Machine-learning estimates:

ML-r2SCAN with HSE06 band edges run on Nb3Sb2Te5 (I-43m, no. 217), fluorine substitutional on tellurium, in the growth limit that most favours this defect (remark: further charges may be stable) finished: E_f(q = -1, EF = E_VBM) = 3.5 eV